A fitted model's guesses for possibly hypothetical materials (not first-principles results):

monolayer Bi2Se3 contacted by Mg(0001) by ML-r²SCAN+rVV10 with HSE06 band edges (remark: this method failed a lab check) -> n-type Schottky barrier -0.87 eV
monolayer Sb2Te3 contacted by Td-MoTe2 by ML-r²SCAN+rVV10 with HSE06 band edges (remark: this method failed a lab check) -> n-type Schottky barrier 0.32 eV
monolayer h-BN contacted by ZrC(100) by ML-r²SCAN+rVV10 with HSE06 band edges (remark: this method failed a lab check) -> n-type Schottky barrier 2.40 eV
monolayer BiOI contacted by NiSi2(110) by ML-r²SCAN+rVV10 with HSE06 band edges (remark: this method failed a lab check) -> n-type Schottky barrier -0.22 eV
monolayer h-BN contacted by Nb2CS2 by ML-r²SCAN+rVV10 with HSE06 band edges (remark: this method failed a lab check) -> n-type Schottky barrier 3.98 eV
monolayer ZrSe3 contacted by Pd(100) by ML-r²SCAN+rVV10 with HSE06 band edges (remark: this method failed a lab check) -> n-type Schottky barrier 0.33 eV
monolayer GaS contacted by WSi2(110) by ML-r²SCAN+rVV10 with HSE06 band edges (remark: this method failed a lab check) -> n-type Schottky barrier 0.59 eV
monolayer HfS2 contacted by Pb(111) by ML-r²SCAN+rVV10 with HSE06 band edges (remark: this method failed a lab check) -> n-type Schottky barrier 0.25 eV
monolayer ZrNCl on VN(100) by ML-r²SCAN+rVV10 with HSE06 band edges (remark: this method failed a lab check) -> n-type Schottky barrier 0.09 eV
monolayer h-BN contacted by Tl(0001) by ML-r²SCAN+rVV10 with HSE06 band edges (remark: this method failed a lab check) -> n-type Schottky barrier 2.17 eV
monolayer ZrSe3 contacted by ZrSiSe by ML-r²SCAN+rVV10 with HSE06 band edges (remark: this method failed a lab check) -> n-type Schottky barrier 0.41 eV
monolayer ZrS3 contacted by Al(111) by ML-r²SCAN+rVV10 with HSE06 band edges (remark: this method failed a lab check) -> n-type Schottky barrier 0.08 eV